# Approximate values from a learned model (not calculations)

Calculations on antisite S on the Se sublattice in rhombohedral ordered InSe₀.₅S₀.₅ [R3m, No. 160] (Δμ at the growth limit of lowest defect ΔH_f) with ML-r2SCAN+rVV10 with HSE06 band edges (remark: further charges may be stable) yield a ΔH_f (E_F = E_VBM + E_g/2) of -0.03 eV.

With an ML model of the study of a defect (r2SCAN, against HSE06's band edges), we obtain for substitutional vanadium on the Ge site in chalcopyrite As₂GeMg (remark: further charges may be stable) a defect formation energy at mid-gap under the most favorable growth conditions of 1.48 eV.

With ML-r2SCAN with HSE06 band edges, we obtain for interstitial O in triclinic Be₃Hg₆N₄O₁₃ [P1̄, No. 2] (Δμ at the growth limit of lowest defect ΔH_f) (remark: further charges may be stable) a ΔH_f (E_F = E_VBM + E_g/2) of 1.34 eV.

With ML-r2SCAN+rVV10 with HSE06 band edges, we obtain for Pt on Ga's site in GaAlSb2 [R3m] (in the growth that favours it most) (remark: further charges may be stable) a ΔH_f (E_F = E_VBM + E_g/2) of 2.67 eV.

Calculations on interstitial Hf in SrHfO3 [Pnma] (in the growth that favours it most) with ML-r2SCAN with HSE06 band edges (remark: further charges may be stable) yield a ΔH_f (E_F = E_VBM + E_g/2) of 0.84 eV.

With an ML model of the study of a defect (r2SCAN+rVV10, against HSE06's band edges), we obtain for substitutional Br on the Se site in rhombohedral Ga₇Se₁₀ [R32, No. 155] (remark: further charges may be stable) a defect formation energy at mid-gap under the most favorable growth conditions of 0.74 eV.

With ML-r2SCAN with HSE06 band edges, we obtain for a P vacancy in monoclinic Be₂Ge₂N₃P [C2, No. 5] (Δμ at the growth limit of lowest defect ΔH_f) (remark: further charges may be stable) a ΔH_f (E_F = E_VBM + E_g/2) of 2.64 eV.

With ML-r2SCAN with HSE06 band edges, we obtain for substitutional Br on the Se site in orthorhombic PtSeSn [Pca2₁, No. 29] (Δμ at the growth limit of lowest defect ΔH_f) (remark: further charges may be stable) a ΔH_f (E_F = E_VBM + E_g/2) of 0.62 eV.